| Crystal | Functional | Ec − EF at the interface [eV] |
|---|---|---|
| TiAl (101)–Y2SiO5 (001) (X2 oxyorthosilicate structure) interface | ML-r2SCAN+rVV10 with HSE06 band edges | 2.40 |
| Pt (111)–Ca-terminated CaTiO3 (010) (orthorhombic perovskite structure) interface | ML-r2SCAN+rVV10 with HSE06 band edges | 1.74 |
| Co (0001)–Ta2O5 (110) (B-type pentoxide structure) interface | ML-r2SCAN+rVV10 with HSE06 band edges | 1.75 |
| Be(0001) on LaScO3(100) (orthorhombic perovskite structure) | ML-r2SCAN+rVV10 with HSE06 band edges | 2.04 |
| Rh(001) on MgF2(100) (rutile structure) | ML-r2SCAN+rVV10 with HSE06 band edges | 3.22 |
| Rh (001)–AlN (10−10) (wurtzite structure) interface | ML-r2SCAN+rVV10 with HSE06 band edges | 3.44 |
| NiAl(110) on LaGaO3(120) (orthorhombic perovskite structure) | ML-r2SCAN+rVV10 with HSE06 band edges | 2.13 |
| CuAu(101) on BeAl2O4(100) (olivine structure) | ML-r2SCAN+rVV10 with HSE06 band edges | 5.48 |
| Pt (111)–TeO2 (101) (paratellurite structure) interface | ML-r2SCAN+rVV10 with HSE06 band edges | 2.10 |
| Ag (001)–SrF2 (111) (fluorite structure) interface | ML-r2SCAN+rVV10 with HSE06 band edges | 3.40 |
| Pd(111) on SrSnO3(001) (orthorhombic perovskite structure) | ML-r2SCAN+rVV10 with HSE06 band edges | 0.79 |
| Ag (001)–Si-terminated La2SiO5 (010) (X1 oxyorthosilicate structure) interface | ML-r2SCAN+rVV10 with HSE06 band edges | 2.30 |
| Zr (0001)–BiOCl (001) (matlockite structure) interface | ML-r2SCAN+rVV10 with HSE06 band edges | 0.30 |
| Co (0001)–LaScO3 (010) (orthorhombic perovskite structure) interface | ML-r2SCAN+rVV10 with HSE06 band edges | 3.00 |
| CuAu (101)–CaTiO3 (001) (orthorhombic perovskite structure) interface | ML-r2SCAN+rVV10 with HSE06 band edges | 0.49 |
| Ga (010)–C (111) (diamond structure) interface | ML-r2SCAN+rVV10 with HSE06 band edges | 3.90 |
| V (110)–MgAl2O4 (001) (spinel structure) interface | ML-r2SCAN+rVV10 with HSE06 band edges | 2.41 |
| Hf(0001) on KBr(001) (rock salt structure) | ML-r2SCAN+rVV10 with HSE06 band edges | 1.40 |
| Os (0001)–LaPO4 (001) (monazite structure) interface | ML-r2SCAN+rVV10 with HSE06 band edges | 3.53 |
| Ga(010) on CaO(001) (rock salt structure) | ML-r2SCAN+rVV10 with HSE06 band edges | 2.86 |
| K (110)–ZrSiO4 (100) (zircon structure) interface | ML-r2SCAN+rVV10 with HSE06 band edges | 0.98 |
| Bi(0001) on YAlO3(100) (orthorhombic perovskite structure) | ML-r2SCAN+rVV10 with HSE06 band edges | 3.62 |
| Cu3Au (111)–Hf-terminated SrHfO3 (101) (orthorhombic perovskite structure) interface | ML-r2SCAN+rVV10 with HSE06 band edges | 2.77 |
| Ta(110) on CeO2(111) (fluorite structure) | ML-r2SCAN+rVV10 with HSE06 band edges | 0.65 |
| CuPd (110)–YF3 (111) (β-YF3 structure) interface | ML-r2SCAN+rVV10 with HSE06 band edges | 4.59 |
| Rh (001)–YAlO3 (001) (orthorhombic perovskite structure) interface | ML-r2SCAN+rVV10 with HSE06 band edges | 3.89 |
| Cd (0001)–ZrO2 (210) (polar orthorhombic hafnia structure) interface | ML-r2SCAN+rVV10 with HSE06 band edges | 1.75 |
| Sc (0001)–CaO (110) (rock salt structure) interface | ML-r2SCAN+rVV10 with HSE06 band edges | 1.02 |
| Li (110)–Y2SiO5 (−111) (X2 oxyorthosilicate structure) interface | ML-r2SCAN+rVV10 with HSE06 band edges | 1.54 |
| Li (110)–TiO2-terminated SrTiO3 (001) (cubic perovskite structure) interface | ML-r2SCAN+rVV10 with HSE06 band edges | -0.15 |
| Sr (111)–Sn-terminated SrSnO3 (010) (orthorhombic perovskite structure) interface | ML-r2SCAN+rVV10 with HSE06 band edges | -0.21 |
| NiAl (110)–WO3 (−101) (monoclinic tungsten trioxide structure) interface | ML-r2SCAN+rVV10 with HSE06 band edges | -0.09 |